These calculated values have been blurred a little, so none is exact

With approximate HSE06, we obtain for a single S atom replacing O and a single F atom replacing O on neighbouring sites in β-Ga2O3 a binding energy (positive if they attract) (Fermi level at the conduction band's bottom) of 0.18 eV.
Calculations on a nearest-neighbor pair of a vacant La site and N at an O site in hexagonal La2O3 with approximate HSE06 (remark: N_O–v_La(+4) may not be converged; N_O(+4) may not be converged; the host may rearrange around v_La(0)) yield a binding energy associated with N_O(+4) + v_La(0) → N_O–v_La(+4) of 5.08 eV.
Calculations on Li at an interstitial site as a nearest neighbour of the Li_Ga substitutional defect in wurtzite GaN with approximate HSE06 yield a binding energy (positive if they attract) (Li_Ga(-1) + Li_i(+1) → Li_Ga–Li_i(0)) of 1.03 eV.
With approximate HSE06, we obtain for a nearest-neighbor pair of F on the O site and C at a Si site in quartz (SiO2) (P3221) (remark: the host may rearrange around F_O(0)) a binding energy (positive if they attract) (C_Si(0) + F_O(0) → C_Si–F_O(0)) of 2.79 eV.
Calculations on the first-neighbour pair formed by the F vacancy and the La-on-Ca substitution in fluorite CaF2 with approximate HSE06 (remark: the host may rearrange around La_Ca(-1)) yield a binding energy of the pair in charge state -2 of 0.09 eV.
Calculations on a Ga_Zr substitution next to nitrogen on the oxygen site in baddeleyite (ZrO2) with approximate HSE06 yield a complex binding energy for total charge -2 of 0.11 eV.
With approximate HSE06, we obtain for the 1NN complex of interstitial N with one N atom in an interstitial position in monoclinic HfO2 (remark: N_i can rearrange into a lower defect) a defect-pair binding energy for N_i(0) + N_i(0) → N_i–N_i(0) of 2.92 eV.
With approximate HSE06, we obtain for the nearest-neighbour configuration of one Cl atom in place of a host O atom and Ge occupying one Al site in alpha-Al2O3 (R-3c) a defect-pair binding energy for Cl_O(+1) + Ge_Al(-1) → Cl_O–Ge_Al(0) of 0.64 eV.
With approximate DFT-HSE06, we obtain for Si-site B next to Si-site vanadium in 4H-SiC a binding energy of the complex (> 0 is attractive) for neutral defects of 1.13 eV.
Calculations on the 1NN complex of F at an interstitial site with substitutional Mg on the In site in bixbyite In2O3 (Ia-3) with approximate HSE06 (remark: Mg_In–F_i can rearrange into a lower defect; F_i can rearrange into a lower defect) yield a binding energy associated with Mg_In(-1) + F_i(0) → Mg_In–F_i(-1) of 0.23 eV.
Calculations on the nearest-neighbour configuration of Te occupying one Sb site and one Be atom in place of a host Ga atom in zinc-blende GaSb with approximate HSE06 yield a neutral binding energy of 0.93 eV.
Calculations on the Mg_Si-O_i pair in β-Si3N4 with approximate HSE06 (remark: the host may rearrange around Mg_Si–O_i(-4); Mg_Si–O_i(-4) may not be converged; Mg_Si–O_i can rearrange into a lower defect; the host may rearrange around O_i(-2)) yield a binding energy (positive if they attract) (Mg_Si(-2) + O_i(-2) → Mg_Si–O_i(-4)) of -1.33 eV.
Calculations on gallium replacing a germanium atom next to nitrogen in place of one germanium atom in germanium with approximate HSE06 yield a binding energy (positive if they attract) (Ga_Ge(-1) + N_Ge(+1) → Ga_Ge–N_Ge(0)) of 0.86 eV.
With approximate HSE06, we obtain for a Zr atom occupying a Sc site beside Mg replacing a Sc atom in bixbyite Sc2O3 a neutral complex dissociation energy of 4.9 eV.
Calculations on one Zn atom in place of a host Si atom directly beside a single As atom replacing Si in c-Si with approximate HSE06 yield a binding energy (positive if they attract) (between neutral defects) of 1.93 eV.
With approximate HSE06, we obtain for a H atom at an interstitial site beside a H atom at an interstitial site in InGaZnO4 (P2/m) (an ordered alloy) a binding energy with the Fermi level at mid-gap of -0.51 eV.